Estimated by a model fitted to DFT

formula & theory & remark & W_sep [J m⁻²] \\
\hline
CuAu(101) on NbSi2(11−21) (C40 structure) & estimated r2SCAN+rVV10 & this method has passed no lab check, and failed one on pairs that react & 2.82 \\
P63/mcm Hf5Al3N(0001) on Fd-3m Si(111) & estimated r2SCAN+rVV10 & this method failed a lab check: work of separation & 3.69 \\
fcc Pd (110)/hexagonal ZrNi3 (10-10) & estimated r2SCAN+rVV10 & - & 4.34 \\
C40 NbGe2 (0001)/fcc Al (111) & estimated r2SCAN+rVV10 & - & 2.89 \\
sulvanite-type Cu3TaTe4 (110)/orthorhombic SrZrO3 (001) & estimated r2SCAN+rVV10 & - & 0.79 \\
hexagonal Cd (10-10)/fcc Pt (100) & estimated r2SCAN+rVV10 & - & 3.63 \\
cubic TbHg (111)/cubic CsH (100) & estimated r2SCAN+rVV10 & this method failed a lab check: work of separation & 0.84 \\
I-43d Cu15Si4(110) on Pmc21 ScAlN2(010) [wurtzite (10-10)] & estimated r2SCAN+rVV10 & this method failed a lab check: work of separation & 2.66 \\